# Properties predicted by machine learning for known or invented materials

Formula & Functional & Remark & Result \\
\hline
amorphous Y49Si45Sc6 oxide & ML-r²SCAN & a learned potential made the glass & predicted gap with tail states 4.59 eV \\
a-Si$_{0.63}$Sr$_{0.33}$Y$_{0.04}$O$_{1.65}$ & ML-r²SCAN & a learned potential made the glass & predicted gap with tail states 4.38 eV \\
a-Al$_{0.5}$Mg$_{0.5}$O$_{1.25}$ & ML-r²SCAN & a learned potential made the glass & predicted gap with tail states 3.66 eV \\
amorphous aluminum magnesium yttrium oxynitride (Mg/(Al+Mg+Y) = 0.3, Y/(Al+Mg+Y) = 0.12, N/(N+O) = 0.17) & ML-r²SCAN & a learned potential made the glass & predicted gap with tail states 3.09 eV \\
a-As–Se–S (30 at.% As, 60 at.% Se and 10 at.% S) & ML-HSE06 & a learned potential made the glass & predicted gap without tail states 2.21 eV \\
amorphous Mg50Ta27Si23 oxynitride with 23% N & ML-HSE06 & a learned potential made the glass & predicted gap with tail states 3.99 eV \\
a-Sr$_{0.42}$Al$_{0.23}$Si$_{0.18}$Mg$_{0.17}$O$_{1.295}$ & ML-HSE06 & a learned potential made the glass & predicted gap with tail states 4.85 eV \\
amorphous Si88Ti12 oxide & ML-r²SCAN & a learned potential made the glass & predicted gap with tail states 4.03 eV \\
a-Si$_{0.16}$As$_{0.18}$Se$_{0.66}$ & ML-HSE06 & a learned potential made the glass & predicted gap without tail states 2.57 eV \\
a-Al$_{0.54}$La$_{0.33}$Ta$_{0.13}$O$_{1.63}$ & ML-r²SCAN & a learned potential made the glass & predicted gap with tail states 4.17 eV \\
a-As$_{0.17}$Te$_{0.83}$ & ML-r²SCAN+D3 & a learned potential made the glass & predicted gap without tail states 0.87 eV \\
amorphous Mg45Y34Si21 oxynitride with 26% N & ML-HSE06 & a learned potential made the glass & predicted gap with tail states 3.76 eV \\
a-Ge$_{0.23}$As$_{0.1}$Te$_{0.18}$Se$_{0.49}$ & ML-r²SCAN+D3 & a learned potential made the glass & predicted gap without tail states 1.43 eV \\
a-Si$_{0.19}$Te$_{0.81}$ & ML-HSE06 & a learned potential made the glass & predicted gap without tail states 1.47 eV \\
a-Al$_{0.51}$Mg$_{0.24}$Si$_{0.19}$Ti$_{0.06}$O$_{1.505}$ & ML-HSE06 & a learned potential made the glass & predicted gap with tail states 4.71 eV \\
a-Si$_{0.58}$Ta$_{0.21}$La$_{0.11}$Al$_{0.1}$O$_{2}$ & ML-HSE06 & a learned potential made the glass & predicted gap with tail states 5.26 eV \\
amorphous Sb72Mg18Ti10 oxide & ML-r²SCAN & a learned potential made the glass & predicted gap with tail states 2.62 eV \\
amorphous Se79Sc21 oxynitride with 40% N & ML-r²SCAN & a learned potential made the glass & predicted gap with tail states 2.27 eV \\
a-Ge$_{0.45}$Sb$_{0.22}$Te$_{0.33}$ & ML-HSE06 & a learned potential made the glass & predicted gap without tail states 1.22 eV \\
amorphous aluminum silicon yttrium oxynitride (Si/(Al+Si+Y) = 0.43, Y/(Al+Si+Y) = 0.11, N/(N+O) = 0.3) & ML-r²SCAN & a learned potential made the glass & predicted gap with tail states 3.48 eV \\
a-Si$_{0.74}$Al$_{0.22}$Ti$_{0.04}$O$_{1.89}$ & ML-r²SCAN & a learned potential made the glass & predicted gap with tail states 3.57 eV \\
amorphous strontium silicon tantalum oxynitride (Si/(Sr+Si+Ta) = 0.33, Ta/(Sr+Si+Ta) = 0.26, N/(N+O) = 0.23) & ML-HSE06 & a learned potential made the glass & predicted gap with tail states 3.97 eV \\
amorphous As19Ga57Te24 & ML-r²SCAN+D3 & a learned potential made the glass & predicted gap without tail states 1.42 eV \\
amorphous silicon strontium oxynitride (Sr/(Si+Sr) = 0.24, N/(N+O) = 0.1) & ML-r²SCAN & a learned potential made the glass & predicted gap with tail states 3.73 eV \\